Values estimated by a neural network for materials that may not exist (not calculations)

Crystal	Space group	System	Method	Remark	Result
KTlBa2I6	R3	(2-1-16) surface, from the bulk band edges	ML-HSE06	-	IP 6.4 eV
Pd6 Sc1 Zr1	P4/mmm	-	ML-r²SCAN	-	predicted band gap E<sub>g</sub> 0.0 eV
La3Cu3Al	Cmcm	-	ML-r²SCAN	-	predicted band gap E<sub>g</sub> 0.0 eV
As4 Be1 Ge2 Mg1(110) surface	I-4	-	ML-r²SCAN	-	specific surface energy 0.7 J/m^2
P-43m Cu3NbSe4(110) on Ia-3 Sc2O3(100)	-	-	ML-r2SCAN+rVV10 with HSE06 band edges	-	VBO (Cu<sub>3</sub>NbSe<sub>4</sub> − Sc<sub>2</sub>O<sub>3</sub>) 2.4 eV
ordered BeTe<sub>0.5</sub>Se<sub>0.5</sub>	Pna2<sub>1</sub>	-	ML-r2SCAN+rVV10, without spin-orbit coupling, averaged at 300 K, over all directions	-	mean hole effective mass m<sub>h</sub>* 0.6 mₑ
Pnma Cd2GeAs4(100) on P63/mmc WSe2(0001), fit 2	-	-	ML-r2SCAN+rVV10 with HSE06 band edges	-	VBO (Cd<sub>2</sub>GeAs<sub>4</sub> − WSe<sub>2</sub>) 0.3 eV
Cu2 P2 S6 Zn1	C2/c	-	ML-r2SCAN+rVV10	-	electron effective mass m* 0.5 mₑ
Al<sub>0.3</sub>Sn<sub>0.31</sub>In<sub>0.25</sub>Ga<sub>0.14</sub>O<sub>1.655</sub> glass	-	-	ML-r2SCAN+rVV10	a learned potential made the glass	modulus of elasticity 128 GPa
Bi1 O3 Y1(012) surface	Pcca	-	ML-r2SCAN+U	-	IP 5.5 eV
Cu3 In1 Mg6	P2<sub>1</sub>/m	-	ML-r²SCAN	-	bulk modulus B<sub>0</sub> 58 GPa
monoclinic AlGa<sub>3</sub>N<sub>4</sub>(010) [wurtzite (11-20)] covered by chalcopyrite CaGeN<sub>2</sub>(100)	-	-	ML-r2SCAN+rVV10 with HSE06 band edges	-	VBO (CaGeN<sub>2</sub> − AlGa<sub>3</sub>N<sub>4</sub>) 0.1 eV
Cr2 Li2 O7	P-3	Li–Cr antisite pair, charge: 0	ML-r²SCAN	-	close anti-site pair energy 3.9 eV
Mg2InGa3O8	R-3m	-	ML-r²SCAN	-	bulk modulus B<sub>0</sub> 176 GPa
Mo5 N16 Sc9 Y2	P6<sub>3</sub>/m	-	ML-r²SCAN	-	bulk modulus B<sub>0</sub> 226 GPa
Ta(110)/Al<sub>2</sub>SiO<sub>5</sub>(001)	-	-	ML-r2SCAN+rVV10	this method failed a lab check	ideal work of separation 1.6 J/m^2
Ac8 Al22 Ba3 Cd10 Mg9(111) surface	P4/m	-	ML-r²SCAN	-	specific surface energy 0.9 J/m^2
β-(Al<sub>x</sub>In<sub>1−x</sub>)<sub>2</sub>O<sub>3</sub> (x = 0.75)/β-(Al<sub>x</sub>Ga<sub>1−x</sub>)<sub>2</sub>O<sub>3</sub> (x = 0.25) heterojunction (substrate: β-Al<sub>0.75</sub>In<sub>0.5</sub>Ga<sub>0.75</sub>O<sub>3</sub>(001))	-	-	an ML model of a dielectric-dependent hybrid + SOC	this method failed a lab check	VBO (β-Al<sub>1.5</sub>In<sub>0.5</sub>O<sub>3</sub> − β-Al<sub>0.5</sub>Ga<sub>1.5</sub>O<sub>3</sub>) -0.4 eV
Ni(111)/BeO(11−20)	-	-	ML-r2SCAN+rVV10	this method failed a lab check	ideal work of separation 0.9 J/m^2
TaLa/a-ZrO<sub>2</sub>	-	-	ML-r²SCAN	a learned potential made the glass; this method failed a lab check	effective workfunction Φ<sub>eff</sub> 3.6 eV
As4 I2 O12 Sr3	P-3	-	ML-r²SCAN	-	mean κ<sub>lat</sub> at 300 K with no phonon–isotope scattering (r2SCAN phonon BTE) 1.1 W/m-K
amorphous As57S10Se33	-	-	an ML model of a learned potential	-	mass per unit volume 4.1 g/cm3
C2 Hf1 O2 Zr3	P3m1	-	ML-r²SCAN	-	modulus of elasticity in shear 131 GPa
Ca3 Mg10 Sn5	Fm-3m	-	ML-r²SCAN	-	modulus of elasticity in shear 25 GPa
Zn4HgS5	I-4	-	ML-HSE06	without LO-TO splitting	highest Γ-point phonon frequency 334 cm⁻¹
Mg2HfZr2	I4/mmm	-	ML-HSE06	-	predicted band gap E<sub>g</sub> 0.0 eV
Ca1 N4 Ta2	Cmcm	Ca–Ta antisite pair, charge: 0	ML-r²SCAN	-	close anti-site pair energy 2.8 eV
amorphous SiO<sub>2</sub>/HfO<sub>2</sub> stack with an oxide layer whose cations are 50% lanthanum and 50% tungsten	-	-	ML-r²SCAN	a learned potential made the glass; this method failed a lab check; the HfO2 is largely crystalline	threshold voltage shift -0.42 V
wurtzite-stannite Cu<sub>2</sub>CdSiSe<sub>4</sub>(010) covered by tetragonal Ba<sub>3</sub>SiO<sub>5</sub>(112)	-	-	ML-r2SCAN+rVV10 with HSE06 band edges	-	VBO (Ba<sub>3</sub>SiO<sub>5</sub> − Cu<sub>2</sub>CdSiSe<sub>4</sub>) 0.6 eV
amorphous Hf73Zr16Si11 oxide	-	-	ML-r2SCAN+rVV10	a learned potential made the glass	E<sub>form</sub> -3.6 eV/atom
Cu1 I4 Mg1 Tb1	Cmcm	-	ML-r2SCAN+U	-	high-frequency dielectric constant ε<sub>∞</sub> 4.9
Ge<sub>10</sub>Hf<sub>13</sub>Se<sub>77</sub> glass	-	-	ML-r²SCAN	a learned potential made the glass	dielectric constant κ (static) 11